Surrogate-model predictions

* zircon, ZrSiO4, interstitially diffusing Br with charge -1: ML-estimated HSE06 energy barrier for diffusion (excluding formation) 0.19 eV
* SiC (space group F-43m), Re_C with a neighbouring V_C [+2], 3C: ML-r2SCAN kinetic barrier to long-range diffusion 5.54 eV
* NiSi (space group Pnma), vacancy-mediated Ag diffusion, orthorhombic, on Si's site, paired with a vacancy of Si: ML-r2SCAN diffusion barrier 1.84 eV
* CdTe (space group F-43m), Mn in interstitial configuration, q = +2, zinc-blende: ML-estimated r2SCAN migration barrier 0.54 eV
* HfO2 (space group Pca21), vacancy-mediated P diffusion, polar orthorhombic, on O's site, paired with a vacancy of O, charge +1: estimated r2SCAN rate-limiting migration barrier 1.75 eV